Surrogate-model predictions

With estimated r²SCAN+rVV10, we obtain for cubic LuMg(110) on a cubic ZrRu(100) substrate a work of separation W_sep of 4.51 J/m2.